Fr2NaFeCl6 [Fm-3m] was studied in ML-HSE06, where its electronic permittivity equals 3.1. Within ML-r2SCAN, Ac7YO12 [Pm] is found to have an electronic permittivity by r2SCAN of 3.9.